| Crystal | Space group | System | Method | Remark | Result |
|---|---|---|---|---|---|
| cubic AlP | F-43m | Al-site Si | an ML model of the study of a defect (r2SCAN, against HSE06's band edges) | further charges may be stable | formation energy of the defect with the Fermi level at mid-gap, under growth conditions that favour it -0.12 eV |
| LuNbO4 | C2/c | Lu vacancy | an ML model of the study of a defect (r2SCAN, against HSE06's band edges) | further charges may be stable | formation energy of the defect with the Fermi level at mid-gap, under growth conditions that favour it 2.25 eV |
| cubic Sn3Ge20 | Pm-3n | Ge interstitial, growth conditions most conducive to defect formation | ML-r2SCAN with HSE06 band edges | further charges may be stable | defect formation energy E^f for a mid-gap Fermi level 2.31 eV |
| monoclinic ZnMg2S3 | Cc | Mg-site Sm | an ML model of the study of a defect (r2SCAN, against HSE06's band edges, with one trapped carrier's self-interaction removed) | further charges may be stable | formation energy of the defect with the Fermi level at mid-gap, under growth conditions that favour it 0.79 eV |
| monoclinic NaBS4O14 | P21/c | S-site Br, growth conditions most conducive to defect formation | ML-r2SCAN with HSE06 band edges | further charges may be stable | defect formation energy E^f for a mid-gap Fermi level 2.68 eV |
| mullite-type Al4Bi2O9 | - | Al-site Mg | an ML model of the study of a defect (r2SCAN, against HSE06's band edges) | further charges may be stable | formation energy of the defect with the Fermi level at mid-gap, under growth conditions that favour it 0.48 eV |
| orthorhombic MgGeN2 | Pna21 | vacancy on the N sublattice, growth conditions most conducive to defect formation | ML-r2SCAN with HSE06 band edges | further charges may be stable | defect formation energy E^f for a mid-gap Fermi level 1.91 eV |
| orthorhombic TiCu2S3 | Amm2 | Cu antisite on the Ti site, growth conditions most conducive to defect formation | ML-r2SCAN+rVV10 with HSE06 band edges | further charges may be stable | defect formation energy E^f for a mid-gap Fermi level 1.14 eV |
| orthorhombic BaBrCl | Pnma | H in an interstitial position | an ML model of the study of a defect (r2SCAN+rVV10, against HSE06's band edges) | further charges may be stable | formation energy of the defect with the Fermi level at mid-gap, under growth conditions that favour it 2.28 eV |
| orthorhombic Ag2SrSiS4 | I222 | Si-site Ga, growth conditions most conducive to defect formation | ML-r2SCAN with HSE06 band edges | further charges may be stable | defect formation energy E^f for a mid-gap Fermi level -0.83 eV |
| Sr2HfS4 | I4/mmm | V on Sr's site, in the growth that favours it most | ML-r2SCAN with HSE06 band edges | further charges may be stable | defect formation energy E^f for a mid-gap Fermi level 0.93 eV |
| orthorhombic ordered InAs0.75P0.25 | Pmm2 | In-site Mg, growth conditions most conducive to defect formation | ML-r2SCAN+rVV10 with HSE06 band edges | further charges may be stable | defect formation energy E^f for a mid-gap Fermi level 0.62 eV |
| orthorhombic GePBr | Pnma | Br-site Se | an ML model of the study of a defect (r2SCAN+rVV10, against HSE06's band edges, with one trapped carrier's self-interaction removed) | further charges may be stable | formation energy of the defect with the Fermi level at mid-gap, under growth conditions that favour it 0.95 eV |
| trigonal PtS2 | P-3m1 | Li in an interstitial position, growth conditions most conducive to defect formation | ML-r2SCAN+rVV10 with HSE06 band edges | further charges may be stable | defect formation energy E^f for a mid-gap Fermi level 0.56 eV |
| orthorhombic IrSc2BiO8 | Cmmm | Sc-site Pm, growth conditions most conducive to defect formation | ML-r2SCAN with HSE06 band edges | further charges may be stable | defect formation energy E^f for a mid-gap Fermi level 0.97 eV |
| K2MnSnTe4 | I-42m | Te vacancy, in the growth that favours it most | ML-r2SCAN+rVV10 with HSE06 band edges | further charges may be stable | defect formation energy E^f for a mid-gap Fermi level 1.13 eV |
| Li2ZnSi | P-43m | Ga on Si's site, in the growth that favours it most | ML-r2SCAN with HSE06 band edges | further charges may be stable | defect formation energy E^f for a mid-gap Fermi level -0.05 eV |
| rhombohedral Np3CeNa4S8 | R-3m | vacancy on the S sublattice, growth conditions most conducive to defect formation | ML-r2SCAN+rVV10 with HSE06 band edges | further charges may be stable | defect formation energy E^f for a mid-gap Fermi level 1.12 eV |
| monazite-type YPO4 | - | O-site N | an ML model of the study of a defect (r2SCAN, against HSE06's band edges) | further charges may be stable | formation energy of the defect with the Fermi level at mid-gap, under growth conditions that favour it 1.08 eV |
| tetragonal Hf3Ba4O10 | I4/mmm | O-site F, growth conditions most conducive to defect formation | ML-r2SCAN with HSE06 band edges | further charges may be stable | defect formation energy E^f for a mid-gap Fermi level -1.12 eV |
| monoclinic HgMg2Te3 | Cc | Te antisite on the Hg site, growth conditions most conducive to defect formation | ML-r2SCAN+rVV10 with HSE06 band edges | further charges may be stable | defect formation energy E^f for a mid-gap Fermi level 1.66 eV |
| rhombohedral Hf3NiS6 | R3 | H in an interstitial position | an ML model of the study of a defect (r2SCAN, against HSE06's band edges) | further charges may be stable | formation energy of the defect with the Fermi level at mid-gap, under growth conditions that favour it 1.25 eV |
| monoclinic Cu2P7 | C2/m | P-site S | an ML model of the study of a defect (r2SCAN, against HSE06's band edges) | further charges may be stable | formation energy of the defect with the Fermi level at mid-gap, under growth conditions that favour it 1.11 eV |
| orthorhombic Zr2CaTeO8 | Cmmm | H in an interstitial position, growth conditions most conducive to defect formation | ML-r2SCAN with HSE06 band edges | further charges may be stable | defect formation energy E^f for a mid-gap Fermi level 0.01 eV |
| PNF2 | Cmc21 | interstitial Au, in the growth that favours it most | ML-r2SCAN+rVV10 with HSE06 band edges | further charges may be stable | defect formation energy E^f for a mid-gap Fermi level 3.41 eV |
| orthorhombic Nb3LiO8 | Cmcm | O-site N, growth conditions most conducive to defect formation | ML-r2SCAN with HSE06 band edges | further charges may be stable | defect formation energy E^f for a mid-gap Fermi level 2.72 eV |
| monoclinic CrMgP2O7 | P21/c | P-site S, growth conditions most conducive to defect formation | ML-r2SCAN with HSE06 band edges | further charges may be stable | defect formation energy E^f for a mid-gap Fermi level 2.26 eV |
| monoclinic Al2La4O9 | P21/c | O-site N, growth conditions most conducive to defect formation | ML-r2SCAN with HSE06 band edges | further charges may be stable | defect formation energy E^f for a mid-gap Fermi level 1.52 eV |
| monoclinic Sc2Se2S | C2/m | K in an interstitial position | an ML model of the study of a defect (r2SCAN, against HSE06's band edges) | further charges may be stable | formation energy of the defect with the Fermi level at mid-gap, under growth conditions that favour it 1.10 eV |
| monoclinic GeS2 | P21/c | Ge-site Al | an ML model of the study of a defect (r2SCAN+rVV10, against HSE06's band edges, with one trapped carrier's self-interaction removed) | further charges may be stable | formation energy of the defect with the Fermi level at mid-gap, under growth conditions that favour it 0.35 eV |
| SiAsTe3 | R-3 | interstitial H, in the growth that favours it most | ML-r2SCAN+rVV10 with HSE06 band edges | further charges may be stable | defect formation energy E^f for a mid-gap Fermi level 1.25 eV |
| tetragonal BeCd4S5 | I-4 | S-site Se, growth conditions most conducive to defect formation | ML-r2SCAN with HSE06 band edges | further charges may be stable | defect formation energy E^f for a mid-gap Fermi level 0.09 eV |